Properties predicted by machine learning for known or invented materials:

crystal  space group  functional  predicted bandgap energy [eV]
SnAl₂Se  I-42d  ML-DFT-HSE06  1.43
CrSrLiF₆  P312  ML-DFT-HSE06  6.05
C10H8Br2O4Se  P-1  ML-DFT-HSE06  3.63
LaYS  P4/nmm  ML-DFT-HSE06  0.00
ZnCd₄Yb₇Te₈S₄  P1  ML-DFT-HSE06  1.35
AlAsSe4  P21/c  ML-DD-r2SCANH  2.47
RhPtZr₃CaO₇  P-31c  ML-DFT-HSE06  0.00
Sn₂Pt₃Hf₂LuSb  Imm2  ML-HSE06 with spin-orbit coupling  0.91
PdTcBr₆  C2/c  ML-DFT-HSE06  1.76
LiF3  P63/mmc  ML-HSE06+D3  4.34
Bi₂Si₂O₇  C2/m  ML-PBE0  4.12
CrK₂F₈  C2/m  ML-DFT-HSE06  2.38